Q: What does ML-r2SCAN give for monoclinic N1 Nb3 in C2/m, no. 12?
A: The shear modulus is 80 GPa.

Task: estimate the ML-r2SCAN result for the (100) surface of Cs2Sc4Se7 in P21/m.
Answer: surface energy 0.29 J/m²

Q: What does ML-r2SCAN give for orthorhombic Lu2 Nb1 Pt9 Ru2 Ta2 in Amm2, no. 38?
A: The predicted band gap is 0.00 eV.

Q: What does ML-HSE06 give for Si27Ge6Te33Se34 glass (remark: a learned potential made the glass)?
A: The predicted gap without tail states is 2.09 eV.

Q: What does ML-r2SCAN+rVV10 give for orthorhombic HgH10C6O2 in P2_12_12_1, no. 19?
A: The hole mass is 3.3 m_e.

Task: estimate the ML-r2SCAN+U result for monoclinic Fe1 K1 Li1 Mn1 O7 P1 in P2_1, no. 4.
Answer: electron effective mass 5.0 electron masses

Q: What does ML-r2SCAN give for trigonal Bi1 La5 Zn2 in P312, no. 149?
A: The bulk modulus is 39.8 GPa.

Q: What does ML-r2SCAN+rVV10 with HSE06 band edges give for bismuth(0001)/beryllium aluminate (101) (olivine structure)?
A: The electron barrier is 4.97 eV.

Q: What does ML-r2SCAN give for tetragonal Pd3 V1 in I4/mmm, no. 139 (remark: without LO-TO splitting)?
A: The highest zone-center phonon is 212 cm⁻¹.

Q: What does ML-r2SCAN+rVV10 give for P4/nmm NdOCl(001) on I4/mmm BaO2(001), fit 2 (remark: this method failed a lab check)?
A: The work of separation is 0.34 J/m².

Q: What does ML-HSE06 give for Na2Sn2Se3 in Cc?
A: The predicted band gap is 1.70 eV.

Q: What does ML-r2SCAN give for Y8Zn11Co7Ge16 in P6/mmm?
A: The predicted band gap is 0.00 eV.

Q: What does ML-HSE06 with spin–orbit coupling give for In0.6875Al0.25Ga0.0625P/InxGa1−xP (x = 0.6875), (001) orientation, at the in-plane lattice constant of GaAs (remark: this method failed a lab check)?
A: The electron barrier from the first layer into the second is -0.24 eV.

Task: estimate the ML-r2SCAN+rVV10 with HSE06 band edges result for an antifluorite dirhodium phosphide (111)/zircon-type hafnium silicate (100) stack, coincidence cell 4 (remark: this method failed a lab check).
Answer: electron barrier 2.95 eV

Q: What does ML-r2SCAN+U give for orthorhombic F5 In2 Mn1 in Pbcn, no. 60?
A: The formation energy is -2.47 eV per atom.

Task: estimate the ML-r2SCAN+rVV10 with HSE06 band edges result for copper(110)/ML antimonene (remark: this method failed a lab check).
Answer: electron barrier 0.67 eV

Q: What does ML-r2SCAN give for a monoclinic B6 Cu1 Nb6 Ru1(100) slab in P2/m, no. 10?
A: The adsorption energy of F by r2SCAN is -2.00 eV.

Q: What does ML-r2SCAN give for tetragonal Ba1 K1 Mo1 O6 Sc1 in P4_2/mmc, no. 131?
A: The static dielectric constant is 61.2.

Task: estimate the ML-r2SCAN result for the crystalline Mo3WC4/a-SiO2 interface (remark: a learned potential made the glass; this method failed a lab check).
Answer: effective work function 4.27 eV

Task: estimate the ML-r2SCAN result for an orthorhombic Au1 Zn3 Zr4(122) slab in Pmm2, no. 25.
Answer: work function 3.97 eV

Q: What does ML-r2SCAN give for Zr2Ni4SnSi3 in P4/mmm?
A: The formation energy is -0.69 eV per atom.

Q: What does ML-r2SCAN give for rhombohedral Al1 As1 Te1 in R-3m, no. 166?
A: The electronic permittivity by r2SCAN is 8.4.

Q: What does ML-r2SCAN with HSE06 band edges give for a W(i) center in monoclinic Ni1 O4 W1 in P2/c, no. 13 (remark: further charges may be stable)?
A: The transition level above valence band (+1/0) is 3.40 eV.

Q: What does ML-r2SCAN give for a monoclinic Ac5 Ir2 O12(112) slab in C2/m, no. 12?
A: The ionization energy is 4.10 eV.